Rough figures, taken from calculations and perturbed at random

HfSiO4 (I41/amd), Zr(i) with charge +2, zircon-type | approximate HSE06 | kinetic barrier to long-range diffusion (along [0 0 1]): 0.54 eV